Predictions of a model fitted to DFT for known or invented materials

ML-r²SCAN+rVV10 gives Cu(111)/MgF2(110) (remark: this method failed a lab check) a work of interfacial separation per unit area of 0.55 J/m2.
ML-DFT-r2SCAN gives the (100) surface of Y4Nb2MoW2 (Cmcm) a γ_surf of 1.05 J/m2.
ML-r²SCAN+rVV10 with HSE06 band edges predicts that monolayer GaTe contacted by Mg(10-10) (remark: this method failed a lab check) has an n-type SBH of 0.38 eV.
an ML model of a dielectric-dependent hybrid with spin–orbit coupling gives KxAg1−xTaO3 (x = 0.5)/KNbO3 grown on KNbO3(001) (remark: this method failed a lab check) an electron barrier from K0.5Ag0.5TaO3 into KNbO3 of -0.74 eV.
ML-r²SCAN+rVV10 gives In(101) grown on AlSb(111)A, lattice match 4 (remark: this method failed a lab check) an interface separation energy of 0.97 J/m2.
ML-DFT-r2SCAN predicts that CuH4P2O6 (I-42d) has a hole effective mass mh* of 11.0 m_e.
ML-DFT-PBEsol predicts that the (011) face of Ag2Ta2(P2O7)3 (Fddd) has a valence band maximum below the vacuum level of 6.81 eV.
ML-r²SCAN+rVV10, quasi-harmonic to first order gives the calcium zirconium oxide Ca2ZrO4 (Pbam) an αV/3 at 300 K (r2SCAN) of 10.0 ×10⁻⁶ K⁻¹.
ML-DFT-r2SCAN gives Rh6IrPt intermetallic (Pc) a bulk modulus B0 of 301 GPa.
ML-DFT-r2SCAN predicts that the protactinium copper technetium oxide Pa3CuTc2O12 (R3) has a formation energy of -2.72 eV/atom.
ML-r²SCAN+rVV10 gives monolayer Bi2Te3 contacted by NbN(100) a rigid work of separation of 1.02 J/m2.
ML-DFT-r2SCAN gives the (107) face of Lu2Mg2Ga2P2O13 (I41/amd) (from the bulk band edges) a valence band maximum below the vacuum level of 7.36 eV.
ML-DFT-r2SCAN predicts that amorphous Si51La40Mg9 oxynitride with 21% N (remark: a learned potential made the glass) has a per-atom formation energy of -2.87 eV/atom.
ML-r²SCAN+U predicts that RaMnAs2O8 (C2/m) has a me* of 12.9 m_e.
ML-DFT-r2SCAN predicts that the (100) face of TiGe7O16 (P2) has a γ_surf of 0.99 J/m2.
ML-r²SCAN+U and HSE06 gives V3CrWBrO7 (R3m) a static relative permittivity of 11.1.
ML-DFT-r2SCAN gives the a-Al2O3/TaNi interface (remark: a learned potential made the glass) an unrelaxed work of adhesion of 2.38 J/m2.
ML-DFT-r2SCAN gives Sm4Mn2Ni2GeO14 (P21/c) (remark: 4f levels left out) a predicted band-gap energy of 1.48 eV.
ML-r²SCAN+rVV10 with HSE06 band edges gives R-3m Bi2Te3(0001) on Fm-3m PbF2(110) a hole barrier from Bi2Te3 into PbF2 of 1.86 eV.
ML-r²SCAN with HSE06 band edges gives O on the Br site in EuBi2O4Br (P4/mmm) (in the growth that favours it most) (remark: further charges may be stable) a formation energy with the Fermi level at midgap of 1.33 eV.
ML-r²SCAN+rVV10 with HSE06 band edges predicts that a CrSb(10-10) contact to Cd2Sn(001) (Pnma) (remark: this method failed a lab check) has an n-type SBH of 0.37 eV.
ML-r²SCAN+rVV10 predicts that the gadolinium cobalt silver bromide Gd4CoAg3Br9 (P-62m) has a predicted band-gap energy of 0.00 eV.
ML-DFT-r2SCAN gives Ca3Y4Al3Co intermetallic (C2/c) a predicted band-gap energy of 0.00 eV.
ML-DFT-r2SCAN gives Fe2P3O10Cl (Pmn21) a static relative permittivity of 8.4.